Task: estimate the ML-r²SCAN+rVV10 result for Ni(111) on BaO(001) (rock salt structure) (remark: this method failed a lab check).
Answer: reversible work per unit area to separate the interface into two free surfaces 1.01 J/m²

Task: estimate the ML-r²SCAN+rVV10 result for Bi(0001) on Sn-ended Ti2SnC(0001) (211 MAX structure) (remark: this method failed a lab check).
Answer: reversible work per unit area to separate the interface into two free surfaces 0.68 J/m²